1. monoclinic GeSeS (space group P2₁/c): ML-r²SCAN ε_elec from r2SCAN 5.70
2. rhombohedral CaSb₂S₄ (space group R3̄m): ML-r²SCAN ε_elec from r2SCAN 9.6
3. orthorhombic Sr₂ScTa₃O₁₁ (space group Immm): ML-HSE electronic contribution to the dielectric constant 4.15
4. monoclinic CsLiCeCl₆ (space group C2): ML-r²SCAN ε_elec from r2SCAN 2.79
5. Er₂Ti₂O₇ pyrochlore: ML-r²SCAN ε_elec from r2SCAN 5.41
6. monoclinic SrNa₂(CO₃)₂ (space group P2₁/c): ML-HSE electronic contribution to the dielectric constant 2.35
7. hexagonal NaGaC (space group P6₃mc): ML-r²SCAN electronic contribution to the dielectric constant 7.74
8. monoclinic CaZnI₄O₁₂ (space group P2₁): ML-HSE electronic contribution to the dielectric constant 3.48
9. trigonal Ce₃Mn₄O₁₂(NO₃) (space group P312): ML-HSE electronic contribution to the dielectric constant 5.47
10. tetragonal Na₃AuO₂ (space group P4₂/mnm): ML-HSE electronic contribution to the dielectric constant 3.16
11. monoclinic K₃Ac₂Nb₃O₁₂ (space group C2/c): ML-r²SCAN ε_elec from r2SCAN 3.44
12. RbAuS (space group C2/c): ML-r²SCAN and r²SCAN+rVV10 electronic contribution to the dielectric constant 4.39
13. hexagonal LiZr₂N₃ (space group P6̄): ML-r²SCAN ε_elec from r2SCAN 8.2
14. monoclinic Rb₃Ta₆SbO₁₈ (space group P2₁): ML-HSE electronic contribution to the dielectric constant 4.14
15. rhombohedral ZrMgO₃ (space group R3̄): ML-HSE electronic contribution to the dielectric constant 3.68
16. LiCd2AlS4 (space group P21/c): ML-r²SCAN ε_elec from r2SCAN 4.61